# Neural-network predictions (not first-principles results)

ML-r²SCAN gives barium hexafluorohafnate (BaHfF₆) (Cmme) a sound velocity vT (shear mode) of 2.13 km s⁻¹.
ML-r²SCAN gives intermetallic BaFeSn (P4/nmm) an ε2 at 2 eV excluding the intraband (Drude) term of 14.8.
ML-r²SCAN predicts that the AuB₂Fe₅ (101) surface (I4/mcm) has a directionally averaged tensile surface stress of 1.76 N/m.
ML-r²SCAN+U gives the iron indium molybdenum oxide FeIn₂MoO₆ (R3) an elastic tensor component C13 of 127 GPa.
ML-r²SCAN predicts that O₈Rb₅TeV₂Y (P6₃/mmc) has a volume of 22.1 Å3/atom.
ML-r²SCAN predicts that intermetallic Ga₂Sc (P3̄) has a lowest principal unscreened plasma frequency of 3.55 eV.
ML-r²SCAN+rVV10 predicts that amorphous Hf₀.₄₉Nb₀.₂₃Zr₀.₂₂Si₀.₀₆O₂.₁₁₅ (remark: a learned potential made the glass) has a bond length averaged over all bonds of 2.066 Å.
ML-r²SCAN+rVV10 with HSE06 band edges gives a film of cubic TmTl (111) on tetragonal Cu₂CdSnS₄ (001) (remark: this method failed a lab check; 4f levels left out) a p-type SBH of 0.69 eV.
ML-r²SCAN shifted to the HSE06 gap + SOC predicts that CH5ClN6 (P21/c) has an Abbe number of 37.7.
ML-r²SCAN+rVV10 with HSE06 band edges predicts that cubic RuTe₂ (100) with a hexagonal WS₂ (0001) overlayer has an electron barrier from RuTe₂ into WS₂ of 1.05 eV.
ML-r²SCAN predicts that Na₂PRhS₄ (I4̄) has a me* in the ab plane of 1.73 m₀.
ML-r²SCAN shifted to the HSE06 gap predicts that LiS2 (Pbca) has a direct optical absorption onset E_onset at 10 μm⁻¹ of 2.88 eV.